Machine-learning estimates, not calculations

Crystal  Theory  Remark  Work of separation [J m⁻²]
CoSn (20-21) [P6/mmm] deposited on magnesium chloride (0001) [P-3m1]  surrogate r2SCAN+rVV10  this method failed a lab check: work of separation  0.22
holmium nitride (100) [Fm-3m] deposited on Ba2ZnBi2 (011) [Ibam]  surrogate r2SCAN+rVV10  -  0.71
Hf3Si2 (100) [P4/mbm] deposited on RbHoO2 (10-14) [R-3m]  surrogate r2SCAN+rVV10  this method failed a lab check: work of separation  1.81
discandium carbide (0001) [P-3m1] deposited on sodium hydride (100) [Fm-3m]  surrogate r2SCAN+rVV10  this method failed a lab check: work of separation  1.04
TiRe (111) [Pm-3m] deposited on Pd3S (001) [Cmcm]  surrogate r2SCAN+rVV10  -  4.53
magnesium orthogermanate (111) [Fd-3m] deposited on RbTmO2 (0001) [R-3m]  surrogate r2SCAN+rVV10  -  0.71
germanium selenide (001) [Pnma] deposited on rubidium fluoride (100) [Fm-3m]  surrogate r2SCAN+rVV10  -  0.2
CoAl(110) on SiC(110) (zinc blende structure)  surrogate r2SCAN+rVV10  this method failed its lab check  3.05
YCu5 (0001) [P6/mmm] deposited on copper monotelluride (001) [Pmmn]  surrogate r2SCAN+rVV10  -  1.44
IrGe4 (10-11) [P3_121] deposited on ZrRu (110) [Pm-3m]  surrogate r2SCAN+rVV10  -  3.23
SiC2N4 (110) [Pn-3m] deposited on LiC (101) [Immm]  surrogate r2SCAN+rVV10  -  0.3
vanadium (100) [Im-3m] deposited on boron phosphide (100) [F-43m]  surrogate r2SCAN+rVV10  this method failed a lab check: work of separation  4.74
Pt3Si (10-1) [C2/m] deposited on indium antimonide (110) [F-43m]  surrogate r2SCAN+rVV10  this method failed a lab check: work of separation  1.71
ruthenium aluminide (100) [Pm-3m] deposited on lithium (110) [Im-3m]  surrogate r2SCAN+rVV10  -  3.16
Cmcm SrSn(111) on Cmcm ScGe(111)  surrogate r2SCAN+rVV10  -  1.22
titanium (0001) [P6_3/mmc] deposited on zirconium ditelluride (0001) [P-3m1]  surrogate r2SCAN+rVV10  -  1.96
tin (100)/magnesium titanate (0001)  surrogate r2SCAN+rVV10  this method failed a lab check: a work of adhesion's change between two substrates  0.56
platinum(II) sulfide (100) [P4_2/mmc] deposited on LaAsTe (101) [Pnma]  surrogate r2SCAN+rVV10  -  1.43
Cmcm CrB(111) on P63/mmc Co(10-10)  surrogate r2SCAN+rVV10  -  4.35
PtAl (111) [P2_13] deposited on palladium(II) selenide (100) [P4_2/mbc]  surrogate r2SCAN+rVV10  this method failed a lab check: work of separation  2.31
iridium (111) [Fm-3m] deposited on lutetium (0001) [P6_3/mmc]  surrogate r2SCAN+rVV10  -  5.24
dihafnium silicide (001) [I4/mcm] deposited on PmPo (100) [Fm-3m]  surrogate r2SCAN+rVV10  -  2.25
Sr2Nb5O9 (001) [P4/mmm] deposited on actinium oxybromide (001) [P4/nmm]  surrogate r2SCAN+rVV10  this method failed a lab check: work of separation  0.61
platinum silicide (101) [Pnma] deposited on VTc (111) [Pm-3m]  surrogate r2SCAN+rVV10  -  4.17